# Learned estimates of DFT results for real and hypothetical materials (not first-principles results)

When a-Sn14S86 is calculated with ML-r²SCAN+rVV10 (remark: a learned potential made the glass), the Young's modulus is 13.9 GPa.
When a-Ti34Sb21Se45 is calculated with ML-r²SCAN+rVV10 (remark: a learned potential made the glass), the Young's modulus is 46.8 GPa.
We ran ML-r²SCAN+rVV10 on a-Al0.78Zr0.22O0.691N0.613 (remark: a learned potential made the glass) and found that its Young's modulus is 176 GPa.
We ran ML-r²SCAN+rVV10 on amorphous S61Ta18Zr15La6 oxide (remark: a learned potential made the glass) and found that its Young's modulus is 57 GPa.